Approximate values: calculated results with some random noise added.

Evaluating the free energy change per solute atom on segregation from the bulk to grain boundaries for C-doped W at 700 K with approximate r²SCAN gives about -3.09 eV.
The approximate r²SCAN value of the free energy change per solute atom on segregation from the bulk to grain boundaries for Zn-doped W at 750 K is about -0.85 eV.
The short answer is that the approximate r²SCAN free energy change per solute atom on segregation from the bulk to grain boundaries for Mg in Au at 900 K is -0.05 eV.
Our approximate r²SCAN estimate of the free energy change per solute atom on segregation from the bulk to grain boundaries for Sc in Ru at 600 K is -0.54 eV.
For Mo-doped Rh at 500 K, the free energy change per solute atom on segregation from the bulk to grain boundaries at the approximate r²SCAN level of theory is about -0.31 eV.
This section concerns H in Ru at 850 K, whose free energy change per solute atom on segregation from the bulk to grain boundaries in approximate r²SCAN is -0.1 eV.
For C-doped Au at 500 K, the free energy change per solute atom on segregation from the bulk to grain boundaries expected from approximate r²SCAN is about -0.48 eV.
The short answer is that the approximate r²SCAN free energy change per solute atom on segregation from the bulk to grain boundaries for Se-doped Ti at 900 K is about -0.6 eV.
Checked the approximate r²SCAN free energy change per solute atom on segregation from the bulk to grain boundaries for Pd in Ag at 450 K and got about -0.08 eV.
In this work, the free energy change per solute atom on segregation from the bulk to grain boundaries for I in Ta at 650 K at the approximate r²SCAN level is -1.45 eV.
Density functional theory with approximate r²SCAN puts the free energy change per solute atom on segregation from the bulk to grain boundaries for Ta-doped Cu at 500 K at -0.67 eV.
This section concerns Ag-doped Ir at 850 K, whose free energy change per solute atom on segregation from the bulk to grain boundaries in approximate r²SCAN is about -0.64 eV.
Note that the approximate r²SCAN free energy change per solute atom on segregation from the bulk to grain boundaries for Tc-doped Mo at 400 K is -0.4 eV.
At the approximate r²SCAN level, the free energy change per solute atom on segregation from the bulk to grain boundaries for Ca in Ta at 900 K is -0.97 eV.
[approximate r²SCAN] The free energy change per solute atom on segregation from the bulk to grain boundaries for Nb-doped Ni at 900 K is -0.73 eV.
For reference, the approximate r²SCAN free energy change per solute atom on segregation from the bulk to grain boundaries for Ag-doped W at 800 K is -1.5 eV.
If approximate r²SCAN is used for Ag-doped Rh at 800 K, the resulting free energy change per solute atom on segregation from the bulk to grain boundaries is about -0.63 eV.
